Learned estimates of DFT results (not calculations).

[ML-r2SCAN+rVV10 with HSE06 band edges] Cu2ZnSnS4(100) with a HfGeO4(001) overlayer: valence band offset ΔEv (positive if lower in Cu2ZnSnS4) = -3.1 eV
[ML-r2SCAN+rVV10 with HSE06 band edges] P63/mmc BaAgP(10-10) on R-3m YOF(0001): valence band offset ΔEv (positive if lower in YOF) = 4.4 eV
[ML-r2SCAN+rVV10 with HSE06 band edges] Fm-3m CaO(100) on P42/nmc ZrO2(001), fit 2: valence band offset ΔEv (positive if lower in ZrO2) = 2.1 eV
[ML-r2SCAN+rVV10 with HSE06 band edges] Si(110) with a SrMg2Sb2(10-11) overlayer, lattice match 4: valence band offset ΔEv (positive if lower in Si) = 0.0 eV
[ML-r2SCAN+rVV10 with HSE06 band edges] P4/nmm CaHI(001) on Pnnm RuP2(101): valence band offset ΔEv (positive if lower in RuP2) = -1.8 eV
[ML-r2SCAN+rVV10 with HSE06 band edges] cubic C(111) with a BaF2(110) overlayer: valence band offset ΔEv (positive if lower in C) = -1.1 eV
[ML-r2SCAN+rVV10 with HSE06 band edges] I41/a AgTcO4(001) on I-42d AgGaS2(110): valence band offset ΔEv (positive if lower in AgGaS2) = -1.6 eV
[ML-r2SCAN+rVV10 with HSE06 band edges] Ca2Si(001) with an InSbS3(001) overlayer: valence band offset ΔEv (positive if lower in Ca2Si) = -1.8 eV
[ML-r2SCAN+rVV10 with HSE06 band edges] CuLuSe2(110) [I-42d] with a Rb2Se3(010) overlayer: valence band offset ΔEv (positive if lower in CuLuSe2) = -0.4 eV
[ML-r2SCAN+rVV10 with HSE06 band edges] BaGeO3(001) with a Ba2SnO4(001) overlayer: valence band offset ΔEv (positive if lower in BaGeO3) = 1.4 eV
[ML-r2SCAN+rVV10 with HSE06 band edges] AcOCl(001) with a TaBO4(100) overlayer: valence band offset ΔEv (positive if lower in AcOCl) = -1.2 eV
[ML-r2SCAN+rVV10 with HSE06 band edges] Rb2HgO2(101) with a Zn2SnO4(001) [spinel (100)] overlayer: valence band offset ΔEv (positive if lower in Rb2HgO2) = 0.3 eV
[ML-r2SCAN+rVV10 with HSE06 band edges] CaI2(0001) with a RbHoS2(10-14) overlayer (remark: 4f levels left out): valence band offset ΔEv (positive if lower in CaI2) = 1.8 eV
[ML-r2SCAN+rVV10 with HSE06 band edges] cubic HfO2(111) with a La2O2S(0001) overlayer: valence band offset ΔEv (positive if lower in HfO2) = 0.7 eV
[ML-r2SCAN+rVV10 with HSE06 band edges] Si(111) with a WS2(0001) overlayer: valence band offset ΔEv (positive if lower in Si) = -0.1 eV
[ML-r2SCAN+rVV10 with HSE06 band edges] Ba5Nb4O15(0001) with a LuPO4(110) overlayer: valence band offset ΔEv (positive if lower in Ba5Nb4O15) = -1.0 eV
[ML-r2SCAN+rVV10 with HSE06 band edges] CaZrO3(010) with a tetragonal ZrO2(001) overlayer: valence band offset ΔEv (positive if lower in CaZrO3) = -0.6 eV
[ML-r2SCAN+rVV10 with HSE06 band edges] RbI(100) with a Te(10-10) overlayer: valence band offset ΔEv (positive if lower in RbI) = 1.6 eV
[ML-r2SCAN+rVV10 with HSE06 band edges] WSe2(0001) with a CaAgAs(10-10) overlayer: valence band offset ΔEv (positive if lower in WSe2) = 1.4 eV
[ML-r2SCAN+rVV10 with HSE06 band edges] TlF3(010) with an AlInP2(001) [zincblende (100)] overlayer: valence band offset ΔEv (positive if lower in TlF3) = 3.4 eV
[ML-r2SCAN+rVV10 with HSE06 band edges] trigonal SiO2(10-10) with a LaInO3(110) overlayer: valence band offset ΔEv (positive if lower in SiO2) = 1.6 eV
[ML-r2SCAN+rVV10 with HSE06 band edges] RbTbS2(10-14) with a CuPN2(101) overlayer (remark: 4f levels left out): valence band offset ΔEv (positive if lower in RbTbS2) = -0.1 eV
[ML-r2SCAN+rVV10 with HSE06 band edges] AlP(111)A with a RbHoO2(10-14) overlayer (remark: 4f levels left out): valence band offset ΔEv (positive if lower in AlP) = -2.6 eV
[ML-r2SCAN+rVV10 with HSE06 band edges] NaF(100) with an ilmenite-type CaSnO3(10-14) overlayer, lattice match 2: valence band offset ΔEv (positive if lower in NaF) = 2.0 eV